Output of a DFT surrogate (not simulated directly)

[ML-r2SCAN+U] Ba₈CdF₃₂Ni₇ (P1): max. atomic-sphere spin moment ms = 1.77 μB
[ML-r2SCAN+rVV10] Hg₃In₉Po₄ (P1): L* value = 84.6
[ML-r2SCAN] Mn2GaCuPd9Pt (C2): Debye sound velocity vD = 2.41 km s⁻¹
[ML-r2SCAN] Pt3Cu2Zn (P-3m1): reflectivity for light of wavelength 650 nm = 63.2 %
[ML-r2SCAN] Sc2W3B4 (P21/c): mass density = 10.6 g/cm³
[ML-r2SCAN] NdTaO4 (P2/c), neutral O vacancy, O-rich: formation energy without structural relaxation = 6.4 eV
[ML-r2SCAN] Zr5AgSb3 (P63/mcm): reflectivity for light of wavelength 550 nm = 48.5 %
[ML-r2SCAN shifted to the HSE06 gap] BCoCu₂O₇Rb₄ (P1̄): threshold energy for direct absorption of 10 per micrometer = 3.34 eV